Bi2GeS4 (P21/m), v_{S} (q = 0) center, S-rich limit
functional: ML-r2SCAN
formation enthalpy: 1.49 eV

HgTaO3 (P-4n2), v_{Hg} (q = 0) center, Hg-rich limit
functional: ML-r2SCAN
formation enthalpy: 2.04 eV

Ca2AgF6 (P42/mnm), v_{F} (q = 0) center, F-rich limit
functional: ML-r2SCAN
formation enthalpy: 3.25 eV

Ga11O15N (P1), neutral N vacancy, N-rich
functional: ML-r2SCAN
formation enthalpy: 3.24 eV